Machine-learning estimates for possibly hypothetical materials (not first-principles results).

Task: estimate the ML-r²SCAN result for U8Ga2B3N3 [P-3m1].
Answer: plasma frequency 1.7 eV

Q: What does ML-r²SCAN give for orthorhombic Ir₄Ce₅ [#62]?
A: The plasma frequency is 1.3 eV.

Q: What does ML-r²SCAN give for orthorhombic Cu₂CaSi₅P₅ [#69]?
A: The plasma frequency is 2.4 eV.

Task: estimate the ML-r²SCAN result for orthorhombic Co₃Mn₂Ta [#65].
Answer: plasma frequency 2.8 eV

Task: estimate the ML-r²SCAN result for hexagonal GaNi₃Y₂ [#194].
Answer: plasma frequency 3.3 eV

Q: What does ML-r²SCAN give for monoclinic HfMgSc₂As₄ [#10]?
A: The plasma frequency is 2.3 eV.

Task: estimate the ML-r²SCAN result for Au5Si [C2].
Answer: plasma frequency 4.9 eV

Q: What does ML-r²SCAN give for orthorhombic CrMgN₂ [#33]?
A: The plasma energy in r2SCAN is 0.7 eV.

Q: What does ML-r²SCAN give for rhombohedral FeCu₃S₈ [#148]?
A: The plasma frequency is 3.0 eV.

Task: estimate the ML-r²SCAN result for rhombohedral PtPd₈Co₆ [#148].
Answer: plasma frequency 4.9 eV

Task: estimate the ML-r²SCAN result for tetragonal RhZr₂Ge₂ [#127].
Answer: plasma frequency 2.7 eV

Task: estimate the ML-r²SCAN result for RhAuPb2 [P-3m1].
Answer: plasma frequency 5.9 eV

Task: estimate the ML-r²SCAN result for orthorhombic Al₅Cu₅Ba₂ [#38].
Answer: plasma frequency 2.7 eV

Q: What does ML-r²SCAN give for monoclinic LiIrLa₂ [#11]?
A: The plasma frequency is 2.9 eV.

Q: What does ML-r²SCAN give for orthorhombic Ga₂Ni₂La [#70]?
A: The plasma frequency is 3.4 eV.

Task: estimate the ML-r2SCAN+rVV10 result for orthorhombic La₄NP₃ [#47].
Answer: plasma frequency 0.3 eV

Task: estimate the ML-r²SCAN result for CoNi4Ir [C2/m].
Answer: plasma frequency 5.1 eV

Task: estimate the ML-r²SCAN result for Fe2AsPt3 [Pm].
Answer: plasma frequency 4.1 eV

Task: estimate the ML-r²SCAN result for monoclinic CuIr₃Sr₂Ge₄ [#8].
Answer: plasma frequency 3.8 eV

Task: estimate the ML-r²SCAN result for VP4 [C2/m].
Answer: plasma frequency 2.1 eV

Task: estimate the ML-r²SCAN result for tetragonal Cu₈NbHf₃ [#139].
Answer: plasma frequency 3.2 eV

Task: estimate the ML-r²SCAN result for tetragonal Al₃Ag₄MgCa₂ [#115].
Answer: plasma frequency 5.6 eV

Task: estimate the ML-r²SCAN result for rhombohedral SnCuZr [#146].
Answer: plasma frequency 2.5 eV

Task: estimate the ML-r²SCAN result for monoclinic Rh₂Ta₂Hf [#11].
Answer: plasma frequency 3.7 eV

Task: estimate the ML-r²SCAN result for cubic PdCo₃ [#221].
Answer: plasma frequency 6.8 eV

Q: What does ML-r²SCAN give for Pt2CuGe4 [R-3m]?
A: The plasma frequency is 5.9 eV.

Task: estimate the ML-r²SCAN result for orthorhombic Tc₇Mn₁₄Ge₃ [#25].
Answer: plasma frequency 1.9 eV

Task: estimate the ML-r²SCAN result for CaZr18SbO4 [I4/mmm].
Answer: plasma frequency 2.4 eV

Q: What does ML-r²SCAN give for Sr3LiCa6Pd2N3 [P-3m1]?
A: The plasma frequency is 2.3 eV.

Task: estimate the ML-r²SCAN result for rhombohedral Cu₃Si₂ [#166].
Answer: plasma frequency 7.1 eV

Task: estimate the ML-r²SCAN result for cubic Ir₂Th [#227].
Answer: plasma frequency 3.3 eV

Q: What does ML-r²SCAN give for triclinic Sc₆Se₃S₄ [#1]?
A: The plasma frequency is 3.6 eV.